Formula & Symmetry & System & Theory & Electron work function [eV] \\
\hline
TaNb2Mo5 & I4/mmm & (103) surface & ML-DFT-r2SCAN & 4.03 \\
Ti3Zn2Ga & P4/mmm & (102) surface & ML-DFT-r2SCAN & 4.16 \\
MoPt2 & Immm & (100) surface & ML-DFT-r2SCAN & 5.23 \\
Y$_8$C$_3$OSe$_3$ (0001) surface & R-3m, No. 166 & - & ML-DFT-r2SCAN & 4.12 \\